Machine-learning estimates for known or invented materials (not simulated directly)

Within ML-r2SCAN meta-GGA, Ag₂InSr₃ in P4/mmm, tetragonal is found to have a predicted band gap of 0.0 eV.
Within ML-r²SCAN+rVV10, an isolated Ni solute atom in Bi in R3̄m, rhombohedral is found to have a heat of solution from its element of 1.8 eV.
Rb2Ta4O11 in R-3c (at 300 K) was studied in ML-r2SCAN meta-GGA, where its isotopically pure lattice thermal conductivity equals 2.4 W/(m K).
Within ML-r2SCAN meta-GGA, STe₂Zn₃ in Imm2, orthorhombic (temperature: 300) is found to have a mean lattice thermal conductivity with one isotope of each element at 300 K by the Boltzmann equation in r2SCAN of 11 W/(m K).